Estimated by a model fitted to DFT

Crystal  Theory  Remark  Interfacial work of separation [J/m^2]
P63/mmc K3P(0001) on Cmc21 Ge2ON2(110)  estimated r2SCAN+rVV10  -  1.58
P63mc Ru7B3(0001) on Cmc21 K2Se3(110)  estimated r2SCAN+rVV10  this method failed a lab check: work of separation  2.69
cubic SrF2(111) covered by C15 ScNi2(111)  estimated r2SCAN+rVV10  this method failed a lab check: work of separation  0.78
trigonal Ta2C(01-11) covered by monoclinic TaTe2(20-1)  estimated r2SCAN+rVV10  -  1.38
tetragonal SrTiN2(001) covered by tetragonal PbF4(001)  estimated r2SCAN+rVV10  -  2.53
monoclinic MoO2(10-1) covered by hexagonal Re(0001)  estimated r2SCAN+rVV10  -  3.34
trigonal MgBr2(0001) covered by tetragonal Pt3Ge(101)  estimated r2SCAN+rVV10  this method failed a lab check: work of separation  0.36
Rh(001) bonded to TiSi2(111) (C54 type)  estimated r2SCAN+rVV10  this method has passed no lab check, and failed one on pairs that react  5.27
hexagonal Ti(0001) covered by β-Mo2N(101)  estimated r2SCAN+rVV10  -  5.06
Pm-3m NbIr3(110) on P42/n Hf3Ge(110)  estimated r2SCAN+rVV10  -  6.39
monoclinic Ni3Sn4(100) covered by MAX-phase V2GaC(0001)  estimated r2SCAN+rVV10  -  3.75
cubic LuS(100) covered by cubic ThN(100)  estimated r2SCAN+rVV10  -  2.32
tetragonal Ba2OTe(001) covered by monoclinic Ir4Si5(001)  estimated r2SCAN+rVV10  this method failed a lab check: work of separation  0.75
tetragonal SrWO4(001) covered by orthorhombic antiperovskite Ba3GeO(010)  estimated r2SCAN+rVV10  -  0.85
Pnma Cr3C(010) on R-3 ZnTiO3(0001)  estimated r2SCAN+rVV10  this method failed a lab check: work of separation  2.98
hexagonal InGaO3(0001) covered by bcc Mo(110)  estimated r2SCAN+rVV10  this method failed a lab check: work of separation  2.41
Pm-3n V3Sn(100) on I-43d Y2C3(110)  estimated r2SCAN+rVV10  -  2.88
I4/mmm CaO2(001) on R-3m BaGeF6(10-10)  estimated r2SCAN+rVV10  -  0.36
hexagonal ZnO(11-20) covered by rhombohedral CdCN2(01-12)  estimated r2SCAN+rVV10  -  0.75
hexagonal MoSe2(0001) covered by tetragonal Sn(101)  estimated r2SCAN+rVV10  this method failed a lab check: work of separation  0.42
tetragonal FePt(101) covered by orthorhombic ScGe(010)  estimated r2SCAN+rVV10  -  2.68
orthorhombic PdSi(111) covered by cubic LaSb(100)  estimated r2SCAN+rVV10  -  1.61
Pm-3m TbZn(110) on I4/mcm Fe2B(211)  estimated r2SCAN+rVV10  -  3.22
tetragonal Nb5Se4(100) covered by fcc Rh(111)  estimated r2SCAN+rVV10  -  2.04
tetragonal SnO(001) covered by paraelectric BaAl2O4(0001)  estimated r2SCAN+rVV10  -  0.44
Pm-3m TmAu(100) on Fd-3m NdPt2(110)  estimated r2SCAN+rVV10  -  3.55
hexagonal TaSi2(0001) covered by hexagonal ZrB2(0001)  estimated r2SCAN+rVV10  -  4.93
rhombohedral Ni3C(10-14) covered by tetragonal MnGa(001)  estimated r2SCAN+rVV10  -  4.29
C2/m TiO(201) on Fd-3m Ge(110)  estimated r2SCAN+rVV10  this method failed a lab check: work of separation  2.07
cubic SrMg(100) covered by hexagonal Pm(0001)  estimated r2SCAN+rVV10  -  1.53
P63/mcm Zr5Si3(10-10) on P63/mmc Zr2InN(0001)  estimated r2SCAN+rVV10  -  3.92
La(111) on MoB(112) (α-MoB structure)  estimated r2SCAN+rVV10  this method has passed no lab check, and failed one on pairs that react  3.14